Approximate values from a learned model for known or invented materials:

With ML-r2SCAN with HSE06 band edges, we obtain for palladium substituting for zinc in Zn2SiO4 phase II (remark: further charges may be stable) a (0/-1) level relative to the valence band maximum of 3.69 eV.
Calculations on the (001) surface plane of Fe2Hf2O7 (space group P21/c, No. 14) (from the bulk band edges) with ML-r2SCAN yield an ionization potential (IP) of 7.18 eV.
Calculations on nickel substituting for indium in ScInO3 (space group R-3, No. 148) (at the chemical potential limit most favorable to the defect) with ML-r2SCAN with HSE06 band edges (remark: further charges may be stable) yield a formation energy for EF in the middle of the band gap of 0.63 eV.
Calculations on a-Sr0.42Si0.36Ga0.12Ba0.1Ox with ML-r2SCAN+rVV10 (remark: a learned potential made the glass) yield an energy of formation of -3.08 eV per atom.
With ML-r2SCAN+rVV10, we obtain for bilayer HfNI (remark: this method failed a lab check) an energy per unit area required to separate the layers of 0.277 J/m².
With ML-r2SCAN, we obtain for LuMnPb2 (space group Pbam, No. 55) (remark: without LO-TO splitting) a highest Γ-point phonon frequency of 175 cm⁻¹.
Calculations on TiFeReGe (space group F-43m, No. 216) with ML-r2SCAN (remark: without LO-TO splitting) yield a highest Γ-point phonon frequency of 286 cm⁻¹.
Calculations on a neutral missing oxygen atom in LaTiNbO6 (space group Pna21, No. 33) (O-rich chemical potentials) with ML-r2SCAN yield a ΔEf of 5.86 eV.